Surrogate-model predictions

compound  functional  remark  interfacial work of separation [J/m^2]
TaB2 (10-11) covered by Ti5Al2C3 (0001)  ML-estimated r2SCAN+rVV10  -  4.53
P6322 Ni3N(0001) on F-43m AlP(111)B  ML-estimated r2SCAN+rVV10  this method failed a lab check: work of separation  3.32
Im-3m Cr(100) on I-42d AgAlSe2(101)  ML-estimated r2SCAN+rVV10  this method failed a lab check: work of separation  1.66
P6/mmm NbB2(10-11) on P-6m2 WC(10-11)  ML-estimated r2SCAN+rVV10  -  3.62
Ni3P (110) covered by TmAu (111)  ML-estimated r2SCAN+rVV10  -  2.77
Ca2Pt3O8 (0001) covered by CoSi2 (111)  ML-estimated r2SCAN+rVV10  this method failed a lab check: work of separation  0.86
BaHfN2 (001) covered by RuAl (100)  ML-estimated r2SCAN+rVV10  this method failed a lab check: work of separation  2.01
Sc5Si3 (0001) covered by Zn (0001)  ML-estimated r2SCAN+rVV10  -  2.32
PtGeSe (010) covered by Rb2HgO2 (001)  ML-estimated r2SCAN+rVV10  -  0.29
Fm-3m La(111) on Pm-3m ScAl3(110)  ML-estimated r2SCAN+rVV10  -  2.29
NiSb (10-10) covered by Nb6C5 (11-1)  ML-estimated r2SCAN+rVV10  -  2.22
Fm-3m Ca(111) on F-43m CdTe(100)  ML-estimated r2SCAN+rVV10  this method failed a lab check: work of separation  1.45
PrMg2 (110) covered by HfB12 (110)  ML-estimated r2SCAN+rVV10  -  3.6
Bi3Se4 (0001) covered by LiZn (111)  ML-estimated r2SCAN+rVV10  -  1.18
Fm-3m YH2(111) on Im-3m Nb(111)  ML-estimated r2SCAN+rVV10  -  2.02
Zr(0001) on NiSi2(110) (fluorite structure)  ML-estimated r2SCAN+rVV10  this method has passed no lab check, and failed one on pairs that react  4.01